ML-r²SCAN gives a film of TaSi2 on diamond(110) an interface energy of 4.23 J/m².
ML-r²SCAN predicts that a film of Pt3Sn on AlAs(001) has an interface energy of -0.12 J/m².